Estimated by a model fitted to DFT

zinc-blende AlAs, niobium on the aluminum site paired with a Be_i interstitial / ML-predicted HSE06 (remark: shallow levels aren't counted) / ε(+3/+2) above the valence band maximum 0.03 eV
zinc-blende GaP, Ga monovacancy as a nearest neighbour of In occupying one Ga site / ML-predicted HSE06 (remark: shallow levels aren't counted) / transition level above valence band (-2/-3) 1.17 eV
wurtzite GaN, As on N's site next to Na on Ga's site / ML-predicted HSE06 (remark: shallow levels aren't counted) / transition level for +3/+2 relative to the VBM 0.15 eV
polar orthorhombic HfO2, tungsten substituting for hafnium paired with a C_i interstitial / ML-estimated HSE06 (remark: shallow levels aren't counted) / energy of the -4/-6 transition above the valence band top 5.58 eV
CaF2 (space group Fm-3m), B replacing a Ca atom paired with substitutional Sn on the Ca sublattice / surrogate HSE06 (remark: shallow levels aren't counted) / -1/-2 level, VBM-referenced 8.52 eV
HfZrO4 (space group Pc), Ta on Zr's site next to a vacancy of Hf, an ordered alloy / ML-estimated HSE06 (remark: shallow levels aren't counted) / ε(-3/-4) − E_V 5.35 eV
monoclinic ZrO2 (space group P21/c), complex of B replacing a Zr atom and Ta substituting for Zr / ML-estimated HSE06 (remark: shallow levels aren't counted) / E(0/-1) − E_VBM 4.78 eV
2H-WS2 (space group P63/mmc), Br on the S site paired with a S vacancy / ML-HSE06 (remark: shallow levels aren't counted) / transition level above valence band (+1/0) 0.59 eV
bulk 2H-MoS2, O at a S site next to substitutional Sn on the Mo sublattice / surrogate HSE06 (remark: shallow levels aren't counted) / -1/-2 charge-state transition energy above the VBM 0.66 eV
rutile TiO2 (space group P42/mnm), nearest-neighbor pair of Mg at a Ti site and substitutional Ba on the Ti sublattice / estimated HSE06 (remark: shallow levels aren't counted) / -2/-4 level, VBM-referenced 1.28 eV
4H-SiC, single N atom replacing Si adjacent to O on the C sublattice / ML-estimated HSE06 (remark: shallow levels aren't counted) / ε(0/-1) above the valence band maximum 2.92 eV
InGaZnO4 (space group P2/m), Na atom at an interstitial site beside a Be atom occupying an In site, an ordered alloy / ML-estimated HSE06 (remark: shallow levels aren't counted) / ε(+1/0) above the valence band maximum 0.45 eV
cubic diamond (C), Ga_C-H_i pair / ML-predicted HSE06 (remark: shallow levels aren't counted) / ε(0/-1) above the valence band maximum 4.29 eV
hexagonal La2O3, O on La's site next to S on O's site / ML-HSE06 (remark: shallow levels aren't counted) / ε(-3/-4) above the valence band maximum 4.4 eV
alpha-Al2O3 (space group R-3c), Hf on Al's site next to I on O's site / estimated HSE06 (remark: shallow levels aren't counted) / transition level for -1/-2 relative to the VBM 7.58 eV
wurtzite AlN, C on N's site next to interstitial K / ML-HSE06 (remark: shallow levels aren't counted) / (+4/+2) level measured from the valence band maximum 0.03 eV